Estimates for ideal, clean interfaces

| formula | method | interfacial work of separation [J/m2] |
|---|---|---|
| Cr3C (011) on top of Sc2C (01-11) | ML-estimated r2SCAN+rVV10 | 3.78 |
| Nb3Se4 (11-20) on top of Nb5Se4 (110) | ML-estimated r2SCAN+rVV10 | 0.59 |